ML-r2SCAN+U gives Mn3Fe2Bi4Te2O17 (space group P21) a heat of formation of -1.6 eV/atom.
ML-r2SCAN+rVV10 predicts that Ni$_{3}$Sn$_{4}$(001)/silicon(110), lattice match 2 (remark: this method failed a lab check) has an interface separation energy of 2.1 J/m².
ML-r2SCAN+rVV10 predicts that the barium fluoride (110)–lead(111) interface (remark: this method failed a lab check) has a work of interfacial separation per unit area of 0.3 J/m².
ML-r2SCAN+rVV10 with HSE06 band edges gives I41md TaAs(103) on Fm-3m CdO(100) (remark: this method failed a lab check) an n-type barrier height of -1.0 eV.
ML-r²SCAN gives PrSb3O6 (space group Ia-3, #206) an incompressibility of 48 GPa.
ML-r2SCAN+rVV10 with HSE06 band edges gives a vanadium substitutional on Be in BeCdZn$_{2}$Se$_{4}$ (space group #121) (remark: further charges may be stable) an acceptor ionization energy (-/0) of 2.9 eV.
ML-r²SCAN predicts that LaGdCu$_{2}$O$_{2}$S$_{2}$ (space group #99) has a predicted bandgap of 1.9 eV.
ML-r2SCAN+rVV10 with HSE06 band edges predicts that platinum dioxide (100) contacted by Pt$_{3}$Si(10-1) (remark: this method failed a lab check) has an n-type barrier height of 0.9 eV.
ML-r2SCAN+U predicts that BeAl$_{2}$TiO$_{6}$ (space group #62) has an incompressibility of 226 GPa.
ML-r2SCAN+D4 gives a (100)-oriented YbZnCl$_{5}$ surface (space group #12) a γ$_{surf}$ of 0.1 J/m².
ML-r2SCAN+rVV10 with HSE06 band edges predicts that the point defect $\mathrm{S_{Nb}}$ in Nb$_{2}$Pd$_{3}$S$_{8}$ (space group #55) (in the growth limit that most favours this defect) (remark: further charges may be stable) has a formation energy for E$_{F}$ in the middle of the band gap of 2.1 eV.
ML-HSE06 + spin-orbit coupling predicts that the InGaP (56.25% In)–aluminum antimonide heterointerface (substrate: GaAs(001)) (remark: this method failed a lab check) has a band offset VBM(In$_{0.5625}$Ga$_{0.4375}$P) − VBM(AlSb) of -1.1 eV.
ML-PBEsol gives Ga$_{3}$Ti$_{4}$N$_{7}$ (space group #12) an electron-phonon resistivity at 300 K of 49 uOhm cm.
ML-r²SCAN predicts that V$_{17}$Cr$_{17}$In$_{4}$ (space group #99) has a predicted bandgap of 0.0 eV.
ML-r2SCAN with HSE06 band edges gives a Ta$_{3}$Sb/zinc oxide (0001) Schottky contact (remark: this method failed a lab check) an n-type barrier height of -0.7 eV.
ML-r2SCAN+rVV10 with HSE06 band edges gives the rutile-structured germanium dioxide (100)–tantalum(110) interface an n-type barrier height of 0.1 eV.
ML-r2SCAN+rVV10 gives Rb$_{2}$CuP (space group #62) an incompressibility of 23 GPa.
ML-HSE06 gives Mn$_{2}$I$_{3}$Cl (space group #12) a predicted bandgap of 3.5 eV.
ML-r²SCAN predicts that amorphous SiO2/HfO2 with an oxide layer of 75% Ce and 25% Y (remark: a learned potential made the glass; this method failed a lab check; the HfO2 is largely crystalline) has a V$_{t}$ shift of -0.46 V.
ML-PBE0 gives YGa$_{3}$O$_{6}$ (space group #190) a predicted bandgap of 5.2 eV.
ML-r²SCAN predicts that LaAlSeO$_{6}$ (space group #188) (temperature: 300) has an average lattice thermal conductivity κ$_{L}$ at 300 K without isotope scattering (Boltzmann transport equation, r2SCAN) of 12 W/mK.
ML-r2SCAN+rVV10 gives cubic tantalum nitride (100)/tin dioxide (110) (remark: this method failed a lab check) an interface separation energy of 2.5 J/m².
ML-r2SCAN+rVV10 predicts that Y$_{16}$P$_{4}$BrF$_{3}$ (space group #164) has a heat of formation of -1.4 eV/atom.
ML-r2SCAN with HSE06 band edges gives a divanadium hydride/3C-SiC(110) Schottky contact (remark: this method failed a lab check) an n-type barrier height of 0.4 eV.
ML-r2SCAN with hybrid band edges predicts that a-Al$_{0.6}$Hf$_{0.4}$O$_{1.46}$N$_{0.16}$/tungsten diselenide monolayer (remark: a learned potential made the glass; this method failed a lab check) has a CBO (barrier for electrons) of 1.5 eV.
ML-HSE06 predicts that the point defect $\mathrm{O_{Se}}$ in BiRuSe (space group #14) (remark: further charges may be stable) has a (0/+) charge transition level above the VBM of 0.3 eV.
ML-r2SCAN+rVV10 predicts that glassy silicon boron phosphorus oxide (Si$_{0.6}$B$_{0.31}$P$_{0.09}$O$_{1.89}$) (remark: a learned potential made the glass) has a modulus of elasticity of 48 GPa.
ML-r2SCAN+rVV10 gives Pnma PdSi(111) on Fm-3m Cu(100), fit 4 (remark: this method failed a lab check) an interface separation energy of 3.0 J/m².
ML-PBEsol + spin-orbit coupling gives CrTaB2 (space group Amm2) an electron-phonon resistivity at 300 K of 19 uOhm cm.
ML-r²SCAN gives HfI$_{2}$Br (space group #12) a shear modulus of 7 GPa.
ML-HSE06 gives CsAs$_{4}$O$_{6}$I (space group #191) an optical permittivity ε$_{opt}$ of 3.9.
ML-r²SCAN predicts that a dilute Sn solute in Ge (space group Im-3m) has a solution energy E$_{sol}$ (elemental solute reference) of 0.8 eV.